Estimated by a model fitted to DFT

1. alpha-Al2O3 in R-3c, Be atom at an interstitial site beside a Ge atom occupying an Al site: ML-estimated HSE06 (remark: shallow levels aren't counted) ε(+1/-1) referenced to the valence band edge 6.31 eV
2. sphalerite ZnSe, 1NN complex of the O_i defect with the Be_Zn substitutional defect: ML-predicted HSE06 (remark: shallow levels aren't counted) transition level for +1/0 relative to the VBM 0.08 eV
3. bixbyite In2O3, substitutional C on the O sublattice paired with Ca in place of one In atom: ML-estimated HSE06 (remark: shallow levels aren't counted) +3/+1 charge-state transition energy above the VBM 2.58 eV
4. ceria (CeO2) in Fm-3m, nearest-neighbour pair of Se occupying one O site and Ta occupying one Ce site: ML-predicted HSE06 (remark: shallow levels aren't counted) transition level above valence band (+3/+1) 1.3 eV
5. hexagonal La2O3 in P-3m1, W on La's site next to interstitial vanadium (V, which isn't a vacancy): estimated hybrid DFT (HSE06) (remark: shallow levels aren't counted) transition level ε(+2/+1) measured from the VBM 3.83 eV
6. beta-Ga2O3 in C2/m, one C atom in place of a host O atom with a single B atom replacing Ga as its nearest neighbour: surrogate HSE06 (remark: shallow levels aren't counted) transition level for -1/-2 relative to the VBM 3.99 eV
7. ferroelectric orthorhombic HfO2, Lu on the Hf sublattice as a nearest neighbour of a single Hf interstitial: ML-predicted HSE06 (remark: shallow levels aren't counted) transition level above valence band (0/-1) 4.86 eV
8. wurtzite GaN in P63mc, Te at a N site beside substitutional Ca on the Ga sublattice: surrogate HSE06 (remark: shallow levels aren't counted) transition level for +1/0 relative to the VBM 0.93 eV
9. tetragonal SrTiO3, Sn in place of one Sr atom paired with an extra, interstitial Ni atom: ML-estimated HSE06 (remark: shallow levels aren't counted) position of the +1/0 level above the VBM 2.9 eV
10. zircon, ZrSiO4, nearest-neighbor pair of Ta on the Zr site and Cd at a Si site: ML-HSE06 (remark: shallow levels aren't counted) -1/-2 ionization level above the VBM 5.79 eV
11. monoclinic ZrO2, F_O-Co_i pair: ML-estimated HSE06 (remark: shallow levels aren't counted) (+2/+1) level measured from the valence band maximum 3.75 eV
12. bulk 2H-WSe2, complex of B on the W site and C in place of one W atom: ML-predicted HSE06 (remark: shallow levels aren't counted) transition level above valence band (-1/-2) 0.69 eV
13. Hf0.5Zr0.5O2 in hafnia's polar orthorhombic form, with Hf and Zr in alternate (001) planes, W_Zr-Zn_Hf pair: ML-HSE06 (remark: shallow levels aren't counted) -4/-5 ionization level above the VBM 5.31 eV
14. wurtzite AlN, Ge replacing an Al atom paired with a K atom at an interstitial site: ML-HSE06 (remark: shallow levels aren't counted) E(+2/0) − E_VBM 3.93 eV
15. 4H-SiC, 1NN complex of a single Ga atom replacing Si with Cl occupying one Si site: ML-predicted HSE06 (remark: shallow levels aren't counted) transition level above valence band (0/-1) 2.58 eV
16. InGaZnO4 in P2/m, nearest-neighbour pair of a single Mg atom replacing Ga and a single W atom replacing In, an ordered alloy: surrogate HSE06 (remark: shallow levels aren't counted) thermodynamic charge transition level (+1/0) from the valence band 2.92 eV
17. zinc-blende GaP in F-43m, Na_Ga substitution next to tellurium replacing a phosphorus atom: ML-estimated HSE06 (remark: shallow levels aren't counted) location of ε(0/-1) above the valence band edge 0.3 eV
18. cubic BAs in F-43m, As-on-B substitution paired with Ni occupying one B site at nearest-neighbour distance: ML-predicted HSE06 (remark: shallow levels aren't counted) ε(+1/0) referenced to the valence band edge 1.19 eV
19. α-Ge, nearest-neighbour configuration of the C_i defect and an interstitial Cl atom: ML-estimated HSE06 (remark: shallow levels aren't counted) transition level above valence band (0/-1) 0.58 eV
20. beta-Si3N4, Lu_Si-Ti_Si complex: ML-predicted HSE06 (remark: shallow levels aren't counted) -2/-3 level, VBM-referenced 5.73 eV
21. silicon, complex of an interstitial Mn atom and the N-on-Si substitution at nearest-neighbour separation: ML-estimated HSE06 (remark: shallow levels aren't counted) transition level above valence band (+1/0) 0.54 eV
22. C in Fd-3m, As on the C sublattice paired with an interstitial Mn atom at nearest-neighbour distance: surrogate HSE06 (remark: shallow levels aren't counted) (0/-1) level measured from the valence band maximum 5.23 eV
23. low quartz (SiO2), As_Si-C_i complex: surrogate HSE06 (remark: shallow levels aren't counted) transition level above valence band (-1/-3) 6.99 eV